Estimated by a model fitted to DFT

We ran ML-HSE06 on a nearest-neighbor Si_i–F_Si pair in diamond cubic Si [Fd-3m] and found that its binding energy (positive if they attract) (Fermi level at the conduction band's bottom) is 4.28 eV.